Estimates from a network trained on simulations for known or invented materials

Crystal	Space group	System	Theory	Remark	Result
rhombohedral NaRb₂InCl₆	R3̄	-	ML-r²SCAN+rVV10	-	electron effective mass 0.64 m_e
cubic TeCr	Pm3̄m	(100) slab	ML-r2SCAN meta-GGA	-	surface energy 0.30 J/m2
AlTi4O3	P63/mmc	O migration by the interstitial mechanism, path: the easiest	ML-r²SCAN on a learned potential's paths	-	migration barrier 1.45 eV
monolayer Bi₂Te₃ contacted by ZrTe₂	-	-	ML-r²SCAN+rVV10	-	unrelaxed work of separation 0.25 J/m²
orthorhombic HfTi₄Nb₇C₁₂	Pmm2	-	ML-r2SCAN meta-GGA	-	plasma energy in r2SCAN 4.79 eV
melt-quenched amorphous La₀.₆₅Hf₀.₃Zr₀.₀₅O₁.₆₈	-	-	ML-r²SCAN with HSE06's shift	a learned potential made the glass; this method failed a lab check	predicted Tauc gap 5.23 eV
melt-quenched amorphous Mg₀.₅₄Si₀.₄₆O₁.₄₆	-	-	ML-r2SCAN meta-GGA	a learned potential made the glass	formation energy -2.93 eV/atom
a-SiO₂/(Cs,Sc)Ox/a-HfO₂ (Cs:Sc = 50:50 in the interlayer)	-	-	ML-r2SCAN meta-GGA	a learned potential made the glass; this method failed a lab check; the HfO2 is largely crystalline	threshold shift -1.089 V
interface between YPd₃ and Si (111), with interfacial Ga	-	-	ML-r2SCAN meta-GGA	-	interface energy 0.04 J/m²
monoclinic TaWSn₂	Pm	-	ML-r2SCAN meta-GGA	-	predicted band gap 0.00 eV
CrTa2Te6	C2/m	(20-1) surface	ML-r²SCAN+rVV10	-	surface energy 0.19 J/m2
orthorhombic CrFeCo₂IrOs₆Rh₄	Pmm2	-	ML-r2SCAN meta-GGA	-	predicted band gap 0.00 eV
orthorhombic ScSi₃N₅	P2₁2₁2₁	T/K = 300	ML-r2SCAN meta-GGA	-	isotopically pure lattice thermal conductivity 7.3 W/(m K)
monoclinic C₇H₅ONS	P2₁	(101̄) slab	ML-r²SCAN+rVV10	-	ionization potential 5.43 eV
monoclinic Nd₂Ti₂NbSbO₁₂	P2/c	-	ML-r2SCAN meta-GGA	-	bulk modulus 159 GPa
amorphous La₀.₈Hf₀.₂O₁.₃₇N₀.₁₅/InGaAs₂ interface	-	-	ML-r²SCAN with hybrid band edges	a learned potential made the glass; this method failed a lab check	electron barrier 2.53 eV
orthorhombic Lu₂InNi₁₀Sb₄	Pmm2	-	ML-r2SCAN meta-GGA	-	bulk modulus 139 GPa
interface between Mo₃Si and AlGaN₂ (0001)	-	-	ML-r²SCAN with HSE06 band edges	this method failed a lab check	electron barrier 1.60 eV
rhombohedral Ba₆GdY₂Sb₃O₁₈	R3̄	-	ML-PBE0	-	static dielectric constant 22.5
Lu3ScO6	R-3	Cu on Sc's site	ML-HSE06 hybrid DFT	further charges may be stable	transition level above valence band (0/-1) 1.99 eV
β-Al₀.₂₅In₀.₂₅Ga₁.₅O₃/β-Al₀.₅Ga₁.₅O₃ heterostructure, (010) orientation, at the in-plane lattice constant of β-Al₀.₇₅Ga₁.₂₅O₃	-	-	an ML model of a dielectric-dependent hybrid + spin-orbit coupling	this method failed a lab check	hole barrier from the first layer into the second -0.02 eV
tetragonal TiVPt₆	P4/mmm	neutral Pt-site vacancy, at the Pt-rich extreme	ML-r2SCAN meta-GGA	-	formation energy 1.78 eV
trigonal GaRhF₃	P312	-	ML-r²SCAN+U+rVV10	-	shear modulus 14.3 GPa
tetragonal MgPdF₄	I4/mcm	(211) slab, from the bulk band edges	ML-r2SCAN meta-GGA	-	ionization potential 7.11 eV
rhombohedral InSb₃Te₃	R3m	-	ML-r²SCAN+rVV10	-	shear modulus 17.5 GPa
Zr3NiAs2	I-4	-	ML-r2SCAN meta-GGA	-	predicted band gap 0.00 eV
MgRh₂O₄ (100) on top of InN (101̄0)	-	-	ML-r²SCAN+rVV10 with HSE06 band edges	-	valence offset (film less substrate) -0.20 eV
a-SiO₂/(Nd,Ta)Ox/a-HfO₂ (Nd:Ta = 75:25 in the interlayer)	-	-	ML-r2SCAN meta-GGA	a learned potential made the glass; this method failed a lab check; the HfO2 is largely crystalline	threshold shift -0.426 V
cubic ordered Rb₀.₈₇₅Li₀.₁₂₅Si	Pa3̄	(210) slab, from the bulk band edges	ML-HSE06 hybrid DFT	-	ionization potential 2.97 eV
amorphous Zr₀.₉La₀.₁O₁.₄₂N₀.₃₅/Si interface	-	-	ML-r²SCAN with hybrid band edges	a learned potential made the glass; this method failed a lab check	electron barrier 0.90 eV
cubic Si	Fd3̄m	Ru interstitial	an ML model of the study of a defect (r²SCAN, against HSE06's band edges)	further charges may be stable	defect's formation energy in mid-gap, under the growth that favours it 3.19 eV
monoclinic K₄Pr₂TeSe₂S₄	P2	(101) slab	ML-r2SCAN meta-GGA	4f levels left out	ionization potential 3.88 eV